Machine-learning estimates, not calculations

C (carbon) [No. 227], defect pair of interstitial Mn and interstitial Na (Mn_i–Na_i) by surrogate DFT-HSE06 → binding energy of the complex (neutral pair from neutral constituents, > 0 is attractive) 2.55 eV
4H-carborundum, defect pair of Bi replacing Si and F replacing C (Bi_Si–F_C) by estimated DFT-HSE06 → binding energy of the complex (E_F at the VBM, > 0 is attractive) -0.89 eV
BN (boron nitride) [No. 216], defect pair of Li replacing B and interstitial Li (Li_B–Li_i) by surrogate DFT-HSE06 → binding energy of the complex ((Li_B-Li_i)• formed from Li_B× + Li_i•, > 0 is attractive) 1.39 eV
orthorhombic disilicon dinitride oxide, In hopping between interstitial positions, q=+3 by ML-estimated DFT-HSE06 → migration barrier 0.98 eV
alpha-aluminum(III) oxide, defect pair of Mg replacing Al and Mg replacing Al (Mg_Al–Mg_Al) by ML-predicted DFT-HSE06 (remark: shallow levels aren't counted) → E(+/0) - E_VBM 0.33 eV
zircon-type ZrSiO4, defect pair of As replacing Si and C replacing Zr (As_Si–C_Zr) by ML-DFT-HSE06 (remark: shallow levels aren't counted) → E(2+/+) - E_VBM 0.39 eV
rutile GeO2 [P42/mnm], Sc on Ge's site next to interstitial Cr by ML-DFT-HSE06 → binding energy of the complex ((Sc_Ge-Cr_i)′ formed from Sc_Ge′ + Cr_i×, > 0 is attractive) 0.49 eV
InGaZnO4 (indium gallium zinc oxide) [No. 10], defect pair of Al replacing Zn and Sc replacing In (Al_Zn–Sc_In), an ordered alloy by ML-DFT-HSE06 → binding energy of the complex (E_F at midgap, > 0 is attractive) 0.03 eV
tetragonal tin(II) oxide, Pt hopping between interstitial positions, q=0 by ML-estimated DFT-r2SCAN → migration barrier 0.87 eV
MgO (magnesium monoxide), defect pair of Cl replacing O and interstitial C (Cl_O–C_i) by ML-estimated DFT-HSE06 → binding energy of the complex (E_F at midgap, > 0 is attractive) -0.04 eV
zinc-blende SiGe [F-43m], B on Si's site next to S on Si's site, an ordered alloy by ML-estimated DFT-HSE06 → binding energy of the complex ((B_Si-S_Si)• formed from B_Si′ + S_Si••, > 0 is attractive) 0.55 eV
monoclinic hafnium(IV) oxide [No. 14], defect pair of Te replacing O and Zr replacing Hf (Te_O–Zr_Hf) by estimated DFT-HSE06 (remark: shallow levels aren't counted) → E(2+/0) - E_VBM 2.01 eV
BeO [P63mc], Cu migration by the interstitial mechanism, wurtzite, charge -1 by estimated DFT-r2SCAN → migration barrier 0.78 eV
cubic yttrium sesquioxide [No. 206], defect pair of Te replacing O and a vacancy on the Y sublattice (Te_O–V_Y) by ML-DFT-HSE06 → binding energy of the complex ((Te_O-V_Y)•• formed from Te_O•• + V_Y×, > 0 is attractive) 5.68 eV
molybdenite (moly disulfide) [No. 194], defect pair of Ge replacing Mo and a vacancy on the Mo sublattice (Ge_Mo–V_Mo) by estimated DFT-HSE06 → binding energy of the complex (neutral pair from neutral constituents, > 0 is attractive) 0.82 eV
monoclinic zirconium(IV) oxide [No. 14], defect pair of Ba replacing Zr and Ti replacing Zr (Ba_Zr–Ti_Zr) by estimated DFT-HSE06 → binding energy of the complex ((Ba_Zr-Ti_Zr)′′′ formed from Ba_Zr′′ + Ti_Zr′, > 0 is attractive) 0 eV